## Sc2Sr2O5/GaN
ML-r²SCAN with hybrid band edges results
remark: a learned potential made the glass; this method failed a lab check
conduction band offset (barrier for electrons): 1.65 eV

## Al0.7Zr0.3O1.2N0.3/AlGaAs2
ML-r²SCAN with hybrid band edges results
remark: a learned potential made the glass; this method failed a lab check
conduction band offset (barrier for electrons): 1.01 eV